{"formula": "interface of Sr₀.₅Ca₀.₅SnO₃ with CaSn₀.₇₅Ge₀.₂₅O₃, coherently strained to (001)-oriented AgTaO₃", "xc": "an ML model of a dielectric-dependent hybrid + spin-orbit coupling", "remark": "this method failed a lab check", "conduction band discontinuity ΔEc (positive if higher in CaSn₀.₇₅Ge₀.₂₅O₃) [eV]": -0.04}
{"formula": "Ca0.5Pb0.5Zr0.5Hf0.5O3/AgTaO3 on NdScO3(001)", "xc": "an ML model of a dielectric-dependent hybrid + spin-orbit coupling", "remark": "this method failed a lab check", "conduction band discontinuity ΔEc (positive if higher in AgTaO₃) [eV]": -1.71}
{"formula": "interface of SrHf₀.₅Ti₀.₅O₃ with LaScO₃, coherently strained to (001)-oriented LaAl₀.₂₅Sc₀.₇₅O₃", "xc": "an ML model of a dielectric-dependent hybrid + spin-orbit coupling", "remark": "this method failed a lab check", "conduction band discontinuity ΔEc (positive if higher in LaScO₃) [eV]": 1.64}
{"formula": "PbTi0.25Ge0.75O3/BiGaO3 on SrTiO3(001)", "xc": "an ML model of a dielectric-dependent hybrid + spin-orbit coupling", "remark": "this method failed a lab check", "conduction band discontinuity ΔEc (positive if higher in BiGaO₃) [eV]": 0.56}
{"formula": "Ca0.5Pb0.5SnO3/YLuO3 on PbSnO3(001)", "xc": "an ML model of a dielectric-dependent hybrid + spin-orbit coupling", "remark": "this method failed a lab check", "conduction band discontinuity ΔEc (positive if higher in YLuO₃) [eV]": 2.98}
{"formula": "interface of β-Al₀.₂₅Ga₁.₇₅O₃ with β-Al₀.₅In₀.₅GaO₃, coherently strained to (001)-oriented β-Al₀.₅Ga₁.₅O₃", "xc": "an ML model of a dielectric-dependent hybrid + spin-orbit coupling", "remark": "this method failed a lab check", "conduction band discontinuity ΔEc (positive if higher in β-Al₀.₅In₀.₅GaO₃) [eV]": -0.29}
{"formula": "β-Al1.5In0.25Ga0.25O3/β-Al0.75In0.5Ga0.75O3 on β-Al0.75In0.5Ga0.75O3(010)", "xc": "an ML model of a dielectric-dependent hybrid + spin-orbit coupling", "remark": "this method failed a lab check", "conduction band discontinuity ΔEc (positive if higher in β-Al₀.₇₅In₀.₅Ga₀.₇₅O₃) [eV]": -0.91}
{"formula": "interface of β-Al₁.₅In₀.₅O₃ with β-In₀.₂₅Ga₁.₇₅O₃, coherently strained to (001)-oriented β-Ga₂O₃", "xc": "an ML model of a dielectric-dependent hybrid + spin-orbit coupling", "remark": "this method failed a lab check", "conduction band discontinuity ΔEc (positive if higher in β-In₀.₂₅Ga₁.₇₅O₃) [eV]": -0.95}
{"formula": "SrHf0.5Ti0.5O3/LaScO3 on Sr0.5Ca0.5ZrO3(001)", "xc": "an ML model of a dielectric-dependent hybrid + spin-orbit coupling", "remark": "this method failed a lab check", "conduction band discontinuity ΔEc (positive if higher in LaScO₃) [eV]": 1.66}
{"formula": "interface of KNbO₃ with PbTi₀.₅Ge₀.₅O₃, coherently strained to (001)-oriented CaHfO₃", "xc": "an ML model of a dielectric-dependent hybrid + spin-orbit coupling", "remark": "this method failed a lab check", "conduction band discontinuity ΔEc (positive if higher in PbTi₀.₅Ge₀.₅O₃) [eV]": 1.03}
{"formula": "interface of β-Sc₂S₃ with β-In₀.₂₅Ga₁.₇₅O₃, coherently strained to (010)-oriented β-Ga₂O₃", "xc": "an ML model of a dielectric-dependent hybrid + spin-orbit coupling", "remark": "this method failed a lab check", "conduction band discontinuity ΔEc (positive if higher in β-In₀.₂₅Ga₁.₇₅O₃) [eV]": -0.02}
{"formula": "interface of β-AlGaO₃ with β-Al₁.₅Ga₀.₅O₃, coherently strained to (001)-oriented β-In₀.₂₅Ga₁.₇₅O₃", "xc": "an ML model of a dielectric-dependent hybrid + spin-orbit coupling", "remark": "this method failed a lab check", "conduction band discontinuity ΔEc (positive if higher in β-Al₁.₅Ga₀.₅O₃) [eV]": 0.35}
{"formula": "interface of LaGa₀.₇₅Sc₀.₂₅O₃ with Ba₀.₅Sr₀.₅Hf₀.₂₅Sn₀.₇₅O₃, coherently strained to (001)-oriented YScO₃", "xc": "an ML model of a dielectric-dependent hybrid + spin-orbit coupling", "remark": "this method failed a lab check", "conduction band discontinuity ΔEc (positive if higher in Ba₀.₅Sr₀.₅Hf₀.₂₅Sn₀.₇₅O₃) [eV]": -1.81}
{"formula": "Ba0.5Ca0.5TiO3/Ba0.5Pb0.5SnO3 on AgNbO3(001)", "xc": "an ML model of a dielectric-dependent hybrid + spin-orbit coupling", "remark": "this method failed a lab check", "conduction band discontinuity ΔEc (positive if higher in Ba₀.₅Pb₀.₅SnO₃) [eV]": -0.21}
{"formula": "interface of LaScO₃ with PbTi₀.₂₅Ge₀.₇₅O₃, coherently strained to (001)-oriented CaHfO₃", "xc": "an ML model of a dielectric-dependent hybrid + spin-orbit coupling", "remark": "this method failed a lab check", "conduction band discontinuity ΔEc (positive if higher in PbTi₀.₂₅Ge₀.₇₅O₃) [eV]": -2.74}
{"formula": "interface of β-Al₀.₅Ga₁.₅O₃ with β-Al₀.₇₅In₀.₅Ga₀.₇₅O₃, coherently strained to (010)-oriented β-Al₀.₇₅In₀.₂₅GaO₃", "xc": "an ML model of a dielectric-dependent hybrid + spin-orbit coupling", "remark": "this method failed a lab check", "conduction band discontinuity ΔEc (positive if higher in β-Al₀.₇₅In₀.₅Ga₀.₇₅O₃) [eV]": -0.52}